Estimates, from a fitted model

Columns: ML-estimated bulk modulus [gigapascals]; ML-estimated enthalpy of formation from the elements [eV per atom]
sodium ruthenium oxide NaRuO3 is 126 -1.4
SrNiAsF is 71 -2.0
intermetallic EuAg4Sn8 is 59 -0.21
tetragonal nickel silicide Ni5Si4 (I41/a) is 182 -0.48
O0.8C0.2N0.67 is 8.2 0.00
MnI1.63Br0.37O6 is 38.4 -0.74
magnesium manganese chromium oxide Mg0.09Mn0.91Cr2O4 is 199 -2.4
MnS2O4 is 40.5 -1.5
Sb5Te2 is 39.8 -0.09
copper gallium boride CuGaB2 is 135 0.02
intermetallic Co0.73Re0.27 is 265 -0.02
TePd2Ru is 166 -0.23
RbGa(IrO3)2 is 126 -1.3
dysprosium manganese oxide DyMnO4 is 139 -2.6
NaNdS1.8Te0.2 is 43.6 -2.0
P4Er is 72 -0.73
intermetallic Ti0.87V0.13 is 104 0.01
Cr2TiSe4 is 67 -0.9
P63/mmc Zr2C is 137 -0.8
BaRh2F12 is 25.1 -2.1
Cs2CoRe2Cl2O14 is 21.0 -1.1
rhombohedral rubidium terbium oxide RbTbO2 (R-3m) is 86 -3.0
iron nickel phosphide Fe2.5Ni0.5P is 166 -0.40
intermetallic La2Rh3 is 101 -0.65
barium manganese sulfide Ba6Mn25S27 is 44.9 -1.3
Ge(BrO3)2 is 25.1 -0.45
Y2Te5O13 is 56 -1.9
NaCrSe2O6 is 43.2 -1.5
Cs2TeH6 is 8.7 -0.33
praseodymium gadolinium oxide PrGdO3 is 139 -3.8
intermetallic TbMgAl is 61 -0.37
monoclinic cesium aluminum oxide Cs4Al2O5 (C2/c) is 45.6 -2.5